Properties predicted by machine learning.

formula, symmetry, case, theory, remark, result
amorphous TaMgAlOx (Ta:Mg:Al = 53:32:15), -, -, ML-r2SCAN with HSE06's shift, a learned potential made the glass; this method failed a lab check, predicted Tauc gap 4.93 eV
NiSi64, "R-3m, #166", point defect Cu_Ni, "an ML model of the study of a defect (r2SCAN, against HSE06's band edges)", further charges may be stable, "defect formation energy E_f (EF at midgap, most favorable chemical potentials) 0.28 eV"